ML estimates for possibly hypothetical materials.

Sr₃LaMg₂Sn₁₈ in R3̄m, #166 | ML-r2SCAN | plasma energy ħω_p 3.49 eV
Cr₂CoCu₉ in P4/mmm, #123 | ML-r2SCAN | plasma energy ħω_p 3.84 eV